A fitted model's guesses (not calculations):

Calculations on a (112)-oriented C4 Co3 Fe1 Lu4 surface (P-4m2, no. 115) with an ML model of the study of adsorption in HSE06 (starting from r2SCAN's structures) yield an adsorption energy of F by HSE06 of -2.6 eV. Calculations on a (01-11)-oriented Al2 Pt2 Zr1 surface (P-3m1, no. 164) with ML-RPBE yield an adsorption energy of H by RPBE of -0.3 eV. With ML-RPBE, we obtain for a (211)-oriented Ga12 Pd1 Sc4 surface (Im-3m, no. 229) an adsorption energy of OH by RPBE of -1.2 eV. Calculations on a (001)-oriented Al1 Ba2 Mg1 Pd2 Zn4 surface (P4/nmm, no. 129) with an ML model of the study of adsorption in HSE06 (starting from r2SCAN's structures) yield an adsorption energy of H by HSE06 of -0.2 eV.